Neural-network predictions (not first-principles results).

ML-r2SCAN+rVV10 run on Al₂₁.₃Bi₁₅.₈Ti₂.₄O₆₀.₅ glass (remark: a learned potential made the glass) finished: ρ = 5.99 g/cm^3
ML-r2SCAN run on Ca₃SO₆ in R-3, no. 148, at T = 300 K finished: lattice contribution to thermal conductivity in the isotopically pure limit = 8.7 W/mK